Surrogate-model predictions for real and hypothetical materials:

[ML-r2SCAN meta-GGA] NbO5As (Pnma): enthalpy of formation = -2.11 eV atom⁻¹